| crystal | functional | remark | unrelaxed work of separation [J/m²] |
|---|---|---|---|
| Lu3Ir/a-Al2O3 | ML-r²SCAN | a learned potential made the glass | 3.3 |
| crystalline MoNb/a-HfO2 | ML-r²SCAN | a learned potential made the glass | 2.6 |
| Pd3Fe/a-HfO2 | ML-r²SCAN | a learned potential made the glass | 1.3 |
| crystalline Ir3Co/a-HfSiO4 | ML-r²SCAN | a learned potential made the glass | 0.9 |
| HfY/a-HfSiO4 | ML-r²SCAN | a learned potential made the glass | 2.9 |
| SbPd/a-SiO2 | ML-r²SCAN | a learned potential made the glass | 0.0 |
| Fe3Hf on amorphous HfO2 | ML-r²SCAN | a learned potential made the glass | 3.2 |
| Mg3Pb/a-Al2O3 | ML-r²SCAN | a learned potential made the glass | 1.4 |
| crystalline Sc/a-Al2O3 | ML-r²SCAN | a learned potential made the glass | 4.7 |
| crystalline CrSi/a-ZrO2, interfacial oxygen 4.5 nm⁻² | ML-r²SCAN | a learned potential made the glass | 2.7 |
| BiTa on amorphous HfO2 | ML-r²SCAN | a learned potential made the glass | 0.3 |
| largely disordered Hf3Sn/a-Al2O3 | ML-r²SCAN | a learned potential made the glass | 3.1 |
| crystalline W3ZrC4/a-HfO2 | ML-r²SCAN | a learned potential made the glass | 1.8 |
| crystalline Tc3Ta/a-Al2O3, interfacial oxygen 4.5 nm⁻² | ML-r²SCAN | a learned potential made the glass | 2.1 |
| crystalline Mn3NbN4/a-Al2O3, interfacial oxygen 4.5 nm⁻² | ML-r²SCAN | a learned potential made the glass | 3.0 |
| V3Cr/a-HfSiO4 | ML-r²SCAN | a learned potential made the glass | 2.2 |